Estimates, from a fitted model

Columns: ML-estimated Debye temperature θ_D [K]; ML-estimated melting temperature [kelvins]; ML-estimated atomic volume [Å^3]
Tm₀.₆Yb₀.₄: 133 1282 36.6
Co₃In: 286 1327 13.16
Cc Bi₃AgSrTe₆: 157 969 32.8
NiInNb₄: 338 1717 17.21
P6₃/mmc Cd₃Se₂Sn: 157 882 26.0
BiFe₂Li₃O₆: 412 1296 10.89
Ce₃B₆Rh₈: 438 1989 13.35
CuEr₂CsS₄: 256 1595 23.8
Zn3OsP2Pb3O14: 292 1199 13.84
CeCu₃Si₀.₂₅Ag₀.₇₅: 244 1162 16.67
Cmcm Cs2NiAs2: 143 1029 32.0
P6₃/mmc WB₄Si₀.₂: 763 2476 8.30
NiSmP: 336 1778 17.64
Ag₀.₃₃₆Au₀.₅₀₄Ru₀.₀₆Os₀.₁: 186 1188 16.49
P63/mmc CrTe0.2Be1.8: 633 1902 10.29
RuNi₃Cd: 335 1320 13.03
Gd₅Te₂Ge₂: 216 1915 27.0
HfNi2Ge: 297 1732 13.83
Sn₂CaO₂: 261 1256 19.69
Sc₀.₀₅Nb₀.₉₅Se₂: 227 1597 21.8
W0.87Cr0.13: 383 3081 15.40
BiGa₂O₄: 369 1491 13.14
Y6H9IO4: 394 1549 13.16
P-62m ZrSnP: 348 1578 20.2
I-42d AgSmTe₂: 183 1362 29.3
Nb₀.₂₁V₀.₇₉: 327 1959 14.75
V₂LaB₆: 839 2692 10.14
ErAl2Ir3: 337 2313 15.79
AsIn₂Ni₉: 345 1362 12.59
VCuCsO₄: 266 1212 16.83
Co₁.₀₄Te₀.₉₅Se₀.₀₅: 246 1240 18.58
Be₄Ti₂Ba: 398 1432 16.55